Estimated by a model fitted to DFT

Fm-3m Pd(110) on R-3 Y6WO12(11-20) by ML-predicted r²SCAN+rVV10 (remark: this method failed a lab check: work of separation) → work of separation 1.4 J/m²